Approximate values from a learned model for known or invented materials (not first-principles results):

With ML-GGA-PBEsol, we obtain for DyRh₂Ag₂ (#139) a shear modulus μ of 46.8 GPa.
Calculations on PtTiO4 (P2/c) with ML-r2SCAN meta-GGA yield a shear modulus μ of 90 GPa.
With ML-r2SCAN meta-GGA, we obtain for Mg₈Zr₂Pa₃Zn₄Rh₁₇ (#149) a shear modulus μ of 56 GPa.
Calculations on C₁₀H₁₁TaO₂ (#146) with ML-r²SCAN+rVV10 yield a shear modulus μ of 5.0 GPa.
With ML-r2SCAN meta-GGA, we obtain for CaNb₂O₄ (#51) a shear modulus μ of 90 GPa.
Calculations on TaPd5Fe4 (P4/mmm) with ML-r2SCAN meta-GGA yield a shear modulus μ of 71 GPa.
With ML-r²SCAN+rVV10, we obtain for BaSr₈As₆ (#148) a shear modulus μ of 17.1 GPa.
With ML-r2SCAN meta-GGA, we obtain for Ba3SrW4O16 (P1) a shear modulus μ of 27.9 GPa.
Calculations on TiAs₂ (titanium diarsenide) (#58) with ML-r2SCAN meta-GGA yield a shear modulus μ of 76 GPa.
With ML-r2SCAN meta-GGA, we obtain for Cs₂Sr₃I₈ (#166) a shear modulus μ of 3.72 GPa.
With ML-r2SCAN meta-GGA, we obtain for Ba3Pd2S (P63/mmc) a shear modulus μ of 14.7 GPa.
With ML-r2SCAN meta-GGA, we obtain for NaLi₃HfO₄ (#215) a shear modulus μ of 30.8 GPa.